| crystal | space group | theory | remark | result |
|---|---|---|---|---|
| triclinic C18H10Cl2Hf2O | P-1 | ML-r²SCAN+rVV10 | - | hole mass 6.4 m_e |
| I-42m Cu2CdSiTe4(110) on Imma SiB3(010) | - | ML-r²SCAN+rVV10 | this method failed a lab check | work of separation 1.54 J/m² |